Estimated by a model fitted to DFT

ML-predicted HSE06 predicts that a defect pair of a Mg atom occupying a Ge lattice site and a Be interstitial in quartz-type germanium dioxide (remark: shallow levels aren't counted) has a transition level above valence band (+1/0) of 1.91 eV. ML-predicted HSE06 gives a defect pair of a substitutional Al dopant and a substitutional Pd dopant in cubic C (carbon) (space group Fd-3m, no. 227) (remark: shallow levels aren't counted) a transition level above valence band (0/-1) of 2.9 eV. ML-estimated HSE06 predicts that a defect pair of an Y atom occupying a Si lattice site and a H interstitial in beta-silicon nitride (remark: shallow levels aren't counted) has a transition level above valence band (0/-2) of 4.15 eV. surrogate HSE06 gives Be on Al's site next to interstitial N in theta-Al2O3 (space group C2/m) (remark: shallow levels aren't counted) a transition level above valence band (+1/0) of 1.53 eV. surrogate HSE06 gives Ba on Hf's site next to a vacancy of Hf in monoclinic HfO2 (space group P21/c) (remark: shallow levels aren't counted) a transition level above valence band (-2/-4) of 2.4 eV. estimated HSE06 gives a defect pair of a N atom occupying a Sb lattice site and a Be interstitial in zinc-blende gallium antimonide (space group F-43m, no. 216) (remark: shallow levels aren't counted) a transition level above valence band (+2/0) of 0.14 eV. estimated HSE06 gives a defect pair of a Re atom occupying a Ga lattice site and a native Ga interstitial in monoclinic gallium oxide (remark: shallow levels aren't counted) a transition level above valence band (+6/+5) of 0.77 eV. ML-HSE06 predicts that a defect pair of a La atom occupying a Hf lattice site and a Mo atom occupying a Si lattice site in zircon-type hafnium silicate (remark: shallow levels aren't counted) has a transition level above valence band (-2/-3) of 6.86 eV. ML-predicted HSE06 predicts that a defect pair of a Ti atom occupying a Hf lattice site and a Zn atom occupying a Zr lattice site in monoclinic ordered Hf₀.₅Zr₀.₅O₂ (space group Pc, no. 7) (compositionally ordered alloy) (remark: shallow levels aren't counted) has a transition level above valence band (0/-1) of 1.12 eV. estimated HSE06 gives a defect pair of a Sb atom occupying a Si lattice site and a native C interstitial in 4H-silicon carbide (remark: shallow levels aren't counted) a transition level above valence band (+1/0) of 1.84 eV. ML-estimated HSE06 gives a defect pair of a Nb atom occupying a Ga lattice site and a F interstitial in α-gallium nitride (remark: shallow levels aren't counted) a transition level above valence band (0/-1) of 3.07 eV. estimated HSE06 predicts that a defect pair of an I atom occupying an O lattice site and a Ti atom occupying an In lattice site in bixbyite indium oxide (remark: shallow levels aren't counted) has a transition level above valence band (+4/+2) of 0.38 eV. ML-HSE06 predicts that a defect pair of an As atom occupying an O lattice site and a Hf atom occupying a Si lattice site in alpha-quartz silica (remark: shallow levels aren't counted) has a transition level above valence band (+3/+2) of 1 eV. ML-estimated HSE06 gives Cu on Mg's site next to interstitial Na in MgO (space group Fm-3m) (remark: shallow levels aren't counted) a transition level above valence band (+2/+1) of 0.71 eV. ML-HSE06 gives Fe on Sc's site next to Sc on O's site in cubic Sc2O3 (space group Ia-3) (remark: shallow levels aren't counted) a transition level above valence band (0/-1) of 4.41 eV. ML-estimated HSE06 predicts that a defect pair of an As atom occupying a Zr lattice site and a Ni interstitial in baddeleyite (zirconia) (remark: shallow levels aren't counted) has a transition level above valence band (-1/-3) of 4.41 eV.